Crystal & Symmetry & Theory & Remark & top zone-centre optical mode [1/cm] \\
\hline
orthorhombic TlInTeSe$_5$ & Pnnm, #58 & ML-r2SCAN+rVV10 & without LO-TO splitting & 247 \\
monoclinic CrGaFeHW$_2$O$_{10}$ & P2, #3 & ML-r2SCAN+U & without LO-TO splitting & 1774 \\
C12H10Cl2N2O2 & P-1 & ML-r2SCAN+rVV10 & without LO-TO splitting & 3216 \\
triclinic LaY$_4$LuTi$_3$O$_{15}$ & P$\bar{1}$, #2 & ML-r2SCAN+rVV10 & without LO-TO splitting & 757 \\